Values estimated by a neural network for real and hypothetical materials.

| Compound | Space group | System | Theory | Remark | Acceptor ionization energy (-/0) [eV] |
|---|---|---|---|---|---|
| SrB2C2 | I4/mcm, #140 | B on the C site (BC) | ML-HSE06 | further charges may be stable | 0.7 |
| SmPtF7 | P2_1/c, #14 | Pt vacancy (VPt) | ML-HSE06 | further charges may be stable; 4f levels left out | 1.7 |
| Mg3CdTe4 | P-43m | N on Te's site | ML-r2SCAN with HSE06 band edges | further charges may be stable | 0.3 |
| Dy2ZnS4 | Pnma, #62 | Fe atom occupying a Zn lattice site (FeZn) | ML-r2SCAN with HSE06 band edges | further charges may be stable; 4f levels left out | 2.8 |
| YPtSbO6 | P312 | N on O's site | ML-DD-RSH-CAM | further charges may be stable | 3.4 |
| NaSmSe2 | R-3m | Fe on Sm's site | ML-HSE06 | further charges may be stable; 4f levels left out | 1.0 |
| HoP5S7O7 | C2/c, #15 | N atom occupying an O lattice site (NO) | ML-r2SCAN with HSE06 band edges | further charges may be stable; 4f levels left out | 1.3 |
| MgCd2Te3 | Cc, #9 | Li atom occupying a Mg lattice site (LiMg) | ML-HSE06 | further charges may be stable | 0.1 |
| AlSb | Pbam, #55 | Sb interstitial (Sb_i) | ML-r2SCAN with HSE06 band edges | further charges may be stable | 0.8 |
| Ag2HgSiS4 | I-4, #82 | Ag vacancy (VAg) | ML-HSE06 | further charges may be stable | 0.1 |
| Li6Ho(LaO3)3 | P2_1/c, #14 | Li vacancy (VLi) | ML-r2SCAN with HSE06 band edges | further charges may be stable; 4f levels left out | 1.0 |
| GaAlSeS | P6_3mc, #186 | Ga on the Se site (GaSe) | ML-r2SCAN with HSE06 band edges | further charges may be stable | 0.9 |
| Ti(SeO3)2 | P2_1/c, #14 | Al atom occupying a Ti lattice site (AlTi) | ML-HSE06 | further charges may be stable | 0.5 |
| SnS2 | P21/c | Ga on S's site | ML-HSE06 | further charges may be stable | 2.1 |
| TaVO5 | P2_1/c, #14 | Cr atom occupying a vanadium lattice site (Cr_V) | ML-r2SCAN with HSE06 band edges | further charges may be stable | 2.8 |
| Li2HfMoO6 | R3 | Nb on Mo's site | ML-r2SCAN with HSE06 band edges | further charges may be stable | 1.1 |
| K2BaPa2O7 | I4/mmm, #139 | K on the Ba site (KBa) | ML-r2SCAN with HSE06 band edges | further charges may be stable | 0.8 |
| Cu2MgIn2S5 | C222_1, #20 | Pm atom occupying a Cu lattice site (PmCu) | ML-r2SCAN with HSE06 band edges | further charges may be stable; 4f levels left out | 1.9 |
| CaPbF6 | Fm-3m, #225 | Gd atom occupying a Ca lattice site (GdCa) | ML-r2SCAN with HSE06 band edges | further charges may be stable; 4f levels left out | 5.2 |
| InAlP2 | I-42d, #122 | Mn atom occupying an Al lattice site (MnAl) | ML-HSE06 | further charges may be stable | 0.5 |
| orthorhombic As2O5 | - | Ge atom occupying an As lattice site (GeAs) | ML-HSE06 | further charges may be stable | 1.0 |
| Be2Te7Cl6 | Pnnm | Se on Cl's site | ML-HSE06 | further charges may be stable | 0.6 |
| Na2Be4In2Te3Se4O | P2_1/m, #11 | Na vacancy (VNa) | ML-DD-RSH-CAM | further charges may be stable | 0.2 |
| CuAuAl2Se4 | I-42m, #121 | N atom occupying a Se lattice site (NSe) | ML-HSE06 | further charges may be stable | 0.2 |
| GaN | P63mc | N on Ga's site | ML-HSE06 | further charges may be stable | 2.3 |
| BaSr2AlO4F | I4/mcm | N on O's site | ML-HSE06 | further charges may be stable | 2.7 |
| AgBe2AlTe4 | I-42m, #121 | Li atom occupying a Be lattice site (LiBe) | ML-HSE06 | further charges may be stable | 0.1 |
| CdRh2Se4 | Fd-3m, #227 | Cd on the Rh site (CdRh) | ML-HSE06 | further charges may be stable | 0.3 |
| Tl3OI | Pm-3m, #221 | I vacancy (VI) | ML-HSE06 | further charges may be stable | 1.4 |
| Ca2CuMoO6 | I4/m, #87 | Nb atom occupying a Mo lattice site (NbMo) | ML-r2SCAN with HSE06 band edges | further charges may be stable | 0.7 |
| Na2GeTeSe2 | Cmc2_1, #36 | Na vacancy (VNa) | ML-DD-RSH-CAM | further charges may be stable | 0.7 |
| Ag3Sn2Si3P6 | I-43m | Se on P's site | ML-r2SCAN with HSE06 band edges | further charges may be stable | 0.4 |